HgAg₂SiS₄ in Pmn2₁, H at an interstitial site, Δμ at the growth limit of lowest defect ΔH_f
functional: ML-r²SCAN with HSE06 band edges
remark: further charges may be stable
defect formation energy at the valence band maximum (q = +1): 0.14 eV